Predictions of a model fitted to DFT for materials that may not exist (not simulated directly):

According to ML-DFT (r2SCAN), Li$_2$Cr$_2$O$_7$·2H$_2$O (C2/c, No. 15) has a hole mass of 9.5 m_e.
According to ML-r2SCAN+rVV10, Rb2Sb2P (P1) has a hole mass of 0.96 m_e.
At the ML-r2SCAN+rVV10 level, Fr$_4$Te$_4$Cl$_3$F$_9$ (P4/mbm, No. 127) shows a hole mass of 1.46 m_e.
According to ML-r2SCAN+rVV10, C11H13HfO4 (P-1) has a hole mass of 9.1 m_e.
According to ML-r2SCAN+U, Nb$_2$Cr$_3$BiO$_{11}$ (R$\bar{3}$, No. 148) has a hole mass of 6.0 m_e.
At the ML-r2SCAN+U level, CuAl$_8$W$_7$O$_{32}$ (C2, No. 5) shows a hole mass of 11.0 m_e.
According to ML-r2SCAN+rVV10, C$_3$Rb$_6$Br$_{10}$O$_2$ (Pc, No. 7) has a hole mass of 10.8 m_e.
According to ML-r2SCAN+rVV10, C$_{11}$H$_{12}$F$_2$O$_4$ (C2, No. 5) has a hole mass of 9.8 m_e.
According to ML-r2SCAN+rVV10, averaged at 300 K, Ag$_2$HgGeTe$_3$Se (Cm, No. 8) has a mean hole mass of 0.46 mₑ.
At the ML-r2SCAN, averaged at 300 K, over all directions level, HgBeO2 (P1) shows a mean hole mass of 1.84 mₑ.
At the ML-r2SCAN+rVV10 level, Si9As4Ru3Se9 (Pbam) shows a hole mass of 1.31 m_e.
At the ML-r2SCAN+rVV10 level, NpTl$_3$OsBr$_{12}$ (Pbca, No. 61) shows a hole mass of 4.8 m_e.
According to ML-r2SCAN+rVV10, ErGaSe$_3$ (C2/m, No. 12) has a hole mass of 0.77 m_e.
According to ML-DFT (r2SCAN), Ag$_4$Sn$_3$Sb$_2$Se$_4$S$_6$ (P$\bar{1}$, No. 2) has a hole mass of 1.24 m_e.
At the ML-r2SCAN+U level, Ruddlesden–Popper potassium tetrafluoronickelate(II) shows a hole mass of 14.3 m_e.
At the ML-r2SCAN+rVV10 level, Pb2ReS4Br (P-3) shows a hole mass of 1.53 m_e.
At the ML-r2SCAN+U level, MgMn3F8 (Pm-3m) shows a hole mass of 8.6 m_e.
At the ML-r2SCAN+U+rVV10 level, Tl$_3$VCl$_6$ (P2$_1$/c, No. 14) shows a hole mass of 3.9 m_e.
According to ML-DFT (r2SCAN), Na$_2$AgAuO$_8$ (Amm2, No. 38) has a hole mass of 3.9 m_e.
According to ML-r2SCAN+U+rVV10, RbUCl6 (Cm) has a hole mass of 21.1 m_e.
At the ML-DFT (r2SCAN) level, ZnGaNbWMoO$_8$ (Cc, No. 9) shows a hole mass of 9.2 m_e.
At the ML-r2SCAN+rVV10 level, Ti$_2$SnN$_6$O$_{21}$ (P4/mmm, No. 123) shows a hole mass of 9.2 m_e.
According to ML-r2SCAN+U+rVV10, orthorhombic yttrium chromite has a mean hole mass of 4.0 mₑ.
At the ML-r2SCAN+rVV10 level, Sr$_3$GaAs$_3$ (Cmce, No. 64) shows a hole mass of 0.76 m_e.